Estimated by a model fitted to DFT

Task: estimate the ML-r2SCAN result for Va_C-mediated N_C diffusion in CSi [F-43m] (3C, singly negative).
Answer: migration barrier 3.78 eV